Estimates, from a fitted model

# ML-estimated bulk modulus [GPa]
O4 S1 Si1 is 26.1
DyB2Al3 is 118
H1 N3 is 9.3
Ag1 Lu1 is 82
K2 O3 Ru1 [No. 12] is 50
In2 O7 Zn2 is 172
H1 Pt1 is 215
K3MgCr3Se7 is 46.9
Ca1 Gd2 Ge2 [No. 127] is 64
Bi1 O7 P1 Tb2 is 123
Be0.92Pt0.08 is 142
GdB0.35Ag0.03Pd2.97 is 145
As1 Fe1 In15 Se19 is 39.9
O23 Si7 Y4 Zn3 is 135
Ni2C is 218
Tl1.54Cd0.46Mn2O7 [No. 227] is 202
Co1 Ni1 Se2 is 93
Ca0.081Mg0.069Al1.9In0.02Fe2.905Si3O12 is 178
Pt3 Se14 Tl4 is 34.2
Al3 Te6 Y1 is 26.7
Al2 Cd1 Se18 Ta4 Ti2 is 38.8
Cu5 In3 is 93
Lu2 O7 Pt2 is 224
CBr is 12.1
N3 Ni1 Tm1 is 163
Sr0.707Ca0.303Fe0.01Si0.98Sn1.01O5 [No. 15] is 114
Bi1 O3 Sm1 is 84
O9 Pd4 Ta2 is 175
O9 Sc5 Tb1 is 187
K2 Ni1 O5 Se1 is 43.0
Ba1 O8 Re2 is 29.5
Au6 Y1 is 133